Machine-learning estimates, not calculations

Q: What does estimated r2SCAN+rVV10 give for Ti₅Si₄(100) deposited on Pb₃O₄(110) (remark: this method failed a lab check: work of separation)?
A: The work of separation is 2.8 J/m².

Q: What does estimated r2SCAN+rVV10 give for Nb(110) deposited on CuBSe₂(110) (remark: this method failed a lab check: work of separation)?
A: The work of separation is 2.4 J/m².

Task: estimate the estimated r2SCAN+rVV10 result for Cu(111) deposited on Ni₃C(112̄3).
Answer: work of separation 3.6 J/m²

Q: What does estimated r2SCAN+rVV10 give for Cmcm VB(010) on I-42d MgSiAs2(101) (remark: this method failed a lab check: work of separation)?
A: The work of separation is 2.9 J/m².